Zr2Ir3Sb (#164) by ML-r²SCAN -> bulk modulus B 195 GPa
CdZnS2 (#31), point defect Zn(Cd) by an ML model of the study of a defect (r2SCAN+rVV10, against HSE06's band edges, with one trapped carrier's self-interaction removed) (remark: further charges may be stable) -> defect formation energy E_f (EF at midgap, most favorable chemical potentials) -0.01 eV